However they are worded, all statements below give machine-learned estimates of the named method's results, not calculations or measurements. Some random noise has been added.

Checked the ML-HSE06 complex binding energy (positive means attraction) for neutral defects for H on N's site next to interstitial Sc in beta-Si3N4 (P63/m) and got 1.66 eV.
ML-HSE06 binding energy (neutral pair from neutral constituents, positive = bound) for the P_{S}–Nᵢ center in zinc blende SZn: 2.6 eV.
System: vanadium in an interstitial position next to Ta in an interstitial position in cubic yttria (Ia-3); functional: ML-HSE06; pair binding energy (neutral defects, > 0 is attractive): 1.4 eV.
The predicted binding energy E_b (positive means attraction) for neutral pair from neutral constituents for the sodium–platinum complex (Naᵢ–Ptᵢ) in ordered Hf₀.₅Zr₀.₅O₂ (No. 7, an ordered alloy), using ML-HSE06, is about 1.2 eV.
The ML-HSE06 number for the complex binding energy (positive = bound) for neutral pair from neutral constituents of the F_As-Li_i associate in zinc-blende GaAs is about 0.9 eV.
